Estimated by a model fitted to DFT

compound, system, functional, result
Si (silicon), (Te_Si–Mn_i) defect complex, ML-predicted HSE06, E_bind for (Te_Si-Mn_i)⁺¹ from Te_Si⁺¹ + Mn_i⁰ (isolated defects minus complex) 0.92 eV
zinc blende boron arsenide, (F_As–N_As) defect complex, ML-predicted HSE06, E_bind for (F_As-N_As)⁻² from F_As⁻¹ + N_As⁻¹ (isolated defects minus complex) 0.92 eV